crystalline Pd3Ir on amorphous HfO2
functional: ML-DFT-r2SCAN
remark: a learned potential made the glass
unrelaxed Wad: 1.27 J/m2

CoSr/amorphous HfO2 gate stack
functional: ML-DFT-r2SCAN
remark: a learned potential made the glass
unrelaxed Wad: 2.34 J/m2

AgLu/amorphous ZrO2 gate stack
functional: ML-DFT-r2SCAN
remark: a learned potential made the glass
unrelaxed Wad: 3.72 J/m2

V3Ti on amorphous ZrO2
functional: ML-DFT-r2SCAN
remark: a learned potential made the glass
unrelaxed Wad: 4.22 J/m2

CaIn/amorphous HfO2 gate stack
functional: ML-DFT-r2SCAN
remark: a learned potential made the glass
unrelaxed Wad: 2.50 J/m2

Rh3Au on amorphous ZrO2
functional: ML-DFT-r2SCAN
remark: a learned potential made the glass
unrelaxed Wad: 1.21 J/m2

crystalline WYN2/amorphous HfO2 gate stack, interfacial oxygen 2 nm⁻²
functional: ML-DFT-r2SCAN
remark: a learned potential made the glass
unrelaxed Wad: 3.57 J/m2

crystalline PdBiN2/amorphous ZrO2 gate stack
functional: ML-DFT-r2SCAN
remark: a learned potential made the glass
unrelaxed Wad: 1.21 J/m2

largely disordered Sr on amorphous HfSiO4 with 7 O/nm² between them
functional: ML-DFT-r2SCAN
remark: a learned potential made the glass
unrelaxed Wad: 2.58 J/m2

La3Ta/amorphous ZrO2 gate stack
functional: ML-DFT-r2SCAN
remark: a learned potential made the glass
unrelaxed Wad: 3.74 J/m2

crystalline NbTlN2/amorphous HfO2 gate stack, interfacial oxygen 2 nm⁻²
functional: ML-DFT-r2SCAN
remark: a learned potential made the glass
unrelaxed Wad: 2.72 J/m2

TiZn/amorphous ZrO2 gate stack, interfacial oxygen 7 nm⁻²
functional: ML-DFT-r2SCAN
remark: a learned potential made the glass
unrelaxed Wad: 3.66 J/m2

crystalline RuW/amorphous HfO2 gate stack, interfacial oxygen 7 nm⁻²
functional: ML-DFT-r2SCAN
remark: a learned potential made the glass
unrelaxed Wad: 2.34 J/m2

crystalline OsTa/amorphous HfO2 gate stack
functional: ML-DFT-r2SCAN
remark: a learned potential made the glass
unrelaxed Wad: 3.67 J/m2

crystalline AgTi/amorphous Al2O3 gate stack, interfacial oxygen 2 nm⁻²
functional: ML-DFT-r2SCAN
remark: a learned potential made the glass
unrelaxed Wad: 2.54 J/m2

PdTi on amorphous ZrO2 with 2 O/nm² between them
functional: ML-DFT-r2SCAN
remark: a learned potential made the glass
unrelaxed Wad: 3.80 J/m2

Be3Zn/amorphous ZrO2 gate stack
functional: ML-DFT-r2SCAN
remark: a learned potential made the glass
unrelaxed Wad: 2.97 J/m2

crystalline Ta3ScC4/amorphous Al2O3 gate stack
functional: ML-DFT-r2SCAN
remark: a learned potential made the glass
unrelaxed Wad: 1.50 J/m2

Ta3Hf/amorphous HfSiO4 gate stack
functional: ML-DFT-r2SCAN
remark: a learned potential made the glass
unrelaxed Wad: 2.53 J/m2

TiZn on amorphous Al2O3 with 7 O/nm² between them
functional: ML-DFT-r2SCAN
remark: a learned potential made the glass
unrelaxed Wad: 2.59 J/m2

Lu3Zr/amorphous Al2O3 gate stack
functional: ML-DFT-r2SCAN
remark: a learned potential made the glass
unrelaxed Wad: 4.23 J/m2

crystalline IrN/amorphous ZrO2 gate stack, interfacial oxygen 7 nm⁻²
functional: ML-DFT-r2SCAN
remark: a learned potential made the glass
unrelaxed Wad: 2.91 J/m2

Pt3Rh/amorphous HfO2 gate stack, interfacial oxygen 7 nm⁻²
functional: ML-DFT-r2SCAN
remark: a learned potential made the glass
unrelaxed Wad: 1.96 J/m2

Ga3Be/amorphous HfO2 gate stack
functional: ML-DFT-r2SCAN
remark: a learned potential made the glass
unrelaxed Wad: 1.59 J/m2

crystalline AuRu on amorphous ZrO2
functional: ML-DFT-r2SCAN
remark: a learned potential made the glass
unrelaxed Wad: 1.13 J/m2

IrNi/amorphous ZrO2 gate stack
functional: ML-DFT-r2SCAN
remark: a learned potential made the glass
unrelaxed Wad: 2.10 J/m2

crystalline AuPt/amorphous Al2O3 gate stack, interfacial oxygen 4.5 nm⁻²
functional: ML-DFT-r2SCAN
remark: a learned potential made the glass
unrelaxed Wad: 1.74 J/m2

Ca3Si/amorphous HfO2 gate stack
functional: ML-DFT-r2SCAN
remark: a learned potential made the glass
unrelaxed Wad: 2.94 J/m2

crystalline Ir3Cu/amorphous HfO2 gate stack, interfacial oxygen 4.5 nm⁻²
functional: ML-DFT-r2SCAN
remark: a learned potential made the glass
unrelaxed Wad: 1.80 J/m2

BaCo on amorphous HfO2
functional: ML-DFT-r2SCAN
remark: a learned potential made the glass
unrelaxed Wad: 2.18 J/m2

crystalline Ru3Ta on amorphous Al2O3
functional: ML-DFT-r2SCAN
remark: a learned potential made the glass
unrelaxed Wad: 2.37 J/m2

LaCo/amorphous HfO2 gate stack
functional: ML-DFT-r2SCAN
remark: a learned potential made the glass
unrelaxed Wad: 2.69 J/m2